Estimates for ideal, clean interfaces

Within ML-estimated r²SCAN+rVV10, GeSe(001) [Pnma] on RuGe(100) [P2₁3] is found to have an interfacial work of separation of 1.34 J/m2.

Pm-3m Ni3Si(100) on R-3m NaTmS2(10-14) was studied in ML-estimated r²SCAN+rVV10 (remark: this method failed a lab check: work of separation), where its interfacial work of separation equals 2.01 J/m2.

Within ML-estimated r²SCAN+rVV10, FePt(001) [P4/mmm] on Ni₃Ge(111) [Pm3̄m] is found to have an interfacial work of separation of 3.94 J/m2.

Mg(0001) [P6₃/mmc] on BaSe(100) [Fm3̄m] was studied in ML-estimated r²SCAN+rVV10 (remark: this method failed a lab check: work of separation), where its interfacial work of separation equals 0.42 J/m2.